1. TaCoNiRh in Pmmm: ML-r2SCAN resistivity times mean free path 21.1 ×10⁻¹⁶ Ω m²
2. orthorhombic Pt$_2$Ge in Fddd, no. 70: ML-r2SCAN resistivity times mean free path 23.1 ×10⁻¹⁶ Ω m²
3. monoclinic Yb$_4$Mn$_2$Sn$_5$ in C2/m, no. 12: ML-r2SCAN resistivity times mean free path 43.7 ×10⁻¹⁶ Ω m²
4. orthorhombic Ca$_3$ZnPd$_3$ in Cmcm, no. 63: ML-r2SCAN resistivity times mean free path 20.2 ×10⁻¹⁶ Ω m²